Estimates, from a fitted model

For each compound: ML-estimated static dielectric constant; ML-estimated band gap [eV]; ML-estimated enthalpy of formation ΔH_f [eV/atom]; ML-estimated Debye temperature [kelvins]; ML-estimated melting temperature [kelvins]
NiTi2Na2BaO7 = 23 2.7 -2.7 466 1626
MnCS3 = 9 3.1 -0.44 292 1005
Li2NiZrO4 = 15 3.6 -2.6 605 1989
Lu2CuTe2Mo2O14 = 12 2.6 -2.1 307 1279
SnTe0.85S0.15 = 130 0.29 -0.33 196 959
W2MgBa2O9 = 16 3.8 -2.8 333 1591
NdV0.8P0.2O4 = 12 3.5 -3.2 406 1881
IrTiO2S2 = 23 1.0 -1.5 373 1512